Learned estimates of DFT results (not simulated directly).

According to ML-DFT-r2SCAN, Y₄In₂O (#139) has a colour CIELAB (L*) of 73.6. According to ML-DFT-r2SCAN, NiPdIn₄ (#140) has a colour CIELAB (L*) of 80.9.